Estimated by a model fitted to DFT

surrogate r2SCAN+rVV10 run on MoP(10-10) grown on Os(10-11) finished: ideal work of separation = 4.6 J/m^2
surrogate r2SCAN+rVV10 run on R-3m As(0001) on R-3m RbHoO2(10-11) (remark: this method failed a lab check: work of separation) finished: ideal work of separation = 0.4 J/m^2
surrogate r2SCAN+rVV10 run on Sb(0001) coating on CrB-structured TaB(101) (remark: this method has passed no lab check, and failed one on pairs that react) finished: ideal work of separation = 1.6 J/m^2
surrogate r2SCAN+rVV10 run on WSi2(001) grown on HfSiO4(101) (remark: this method failed a lab check: work of separation) finished: ideal work of separation = 1.3 J/m^2
surrogate r2SCAN+rVV10 run on Mo2C(010) grown on ThNi2(0001) finished: ideal work of separation = 4.7 J/m^2
surrogate r2SCAN+rVV10 run on CuInS2(103) grown on FeP2(010) finished: ideal work of separation = 1.2 J/m^2
surrogate r2SCAN+rVV10 run on NaBiO3(0001) grown on AlAs(110) finished: ideal work of separation = 0.8 J/m^2
surrogate r2SCAN+rVV10 run on Rh(111) grown on LaPd3(111) finished: ideal work of separation = 3.4 J/m^2